crystal & space group & system & method & remark & result \\
\hline
O$_{2}$Se & #225 & fluorine on the selenium site (F$_{\mathrm{Se}}$), in the growth that favours it most & ML-r2SCAN+rVV10 with HSE06 band edges & further charges may be stable & formation energy for E$_{F}$ in the middle of the band gap 1.2 eV \\
In$_{4}$GeS$_{4}$ & #205 & iridium on the germanium site (Ir$_{\mathrm{Ge}}$) & an ML model of the study of a defect (r2SCAN, against HSE06's band edges, with one trapped carrier's self-interaction removed) & further charges may be stable & defect formation enthalpy at mid-gap E$_{F}$ under the growth conditions most favourable to the defect 3.0 eV \\
GaN & P63mc & Mg on Ga's site & an ML model of the study of a defect (r2SCAN, against HSE06's band edges, with one trapped carrier's self-interaction removed) & further charges may be stable & defect formation enthalpy at mid-gap E$_{F}$ under the growth conditions most favourable to the defect 0.8 eV \\
Ca$_{2}$Bi$_{2}$O$_{5}$ & #11 & bismuth-on-calcium antisite defect (Bi$_{\mathrm{Ca}}$), in the growth that favours it most & ML-r2SCAN with HSE06 band edges & further charges may be stable & formation energy for E$_{F}$ in the middle of the band gap 0.1 eV \\
CaZrSi2O7 & C2 & H on O's site, in the growth that favours it most & ML-r2SCAN with HSE06 band edges & further charges may be stable & formation energy for E$_{F}$ in the middle of the band gap 0.5 eV \\
TiO2 & I41/amd & interstitial H & an ML model of the study of a defect (r2SCAN, against HSE06's band edges) & further charges may be stable & defect formation enthalpy at mid-gap E$_{F}$ under the growth conditions most favourable to the defect -0.5 eV \\
Cs$_{3}$SnF$_{5}$ & #72 & fluorine interstitial (F$_{\mathrm{i}}$), in the growth that favours it most & ML-r2SCAN with HSE06 band edges & further charges may be stable & formation energy for E$_{F}$ in the middle of the band gap -0.1 eV \\
ZrO2 & Pca21 & interstitial B & an ML model of the study of a defect (r2SCAN, against HSE06's band edges) & further charges may be stable & defect formation enthalpy at mid-gap E$_{F}$ under the growth conditions most favourable to the defect 0.4 eV \\
WOS & #164 & sulfur-on-oxygen antisite defect (S$_{\mathrm{O}}$), in the growth that favours it most & ML-r2SCAN+rVV10 with HSE06 band edges & further charges may be stable & formation energy for E$_{F}$ in the middle of the band gap 0.7 eV \\
Be$_{2}$HgTe$_{2}$S & #14 & sulfur-on-beryllium antisite defect (S$_{\mathrm{Be}}$), in the growth that favours it most & ML-r2SCAN+rVV10 with HSE06 band edges & further charges may be stable & formation energy for E$_{F}$ in the middle of the band gap 2.4 eV \\
Sr4SeS3 & Pmn21 & S on Se's site, in the growth that favours it most & ML-r2SCAN+rVV10 with HSE06 band edges & further charges may be stable & formation energy for E$_{F}$ in the middle of the band gap -0.1 eV \\
ordered InAs$_{0.75}$P$_{0.25}$ & #215 & tin on the indium site (Sn$_{\mathrm{In}}$), in the growth that favours it most & ML-r2SCAN+rVV10 with HSE06 band edges & further charges may be stable & formation energy for E$_{F}$ in the middle of the band gap -0.3 eV \\